Estimated by a model fitted to DFT

| crystal | functional | work of separation (WoS) [J/m²] |
|---|---|---|
| Zr2Ni(110) (I4/mcm) on top of FeSn(10-10) (P6/mmm) | ML-estimated r2SCAN+rVV10 | 3.54 |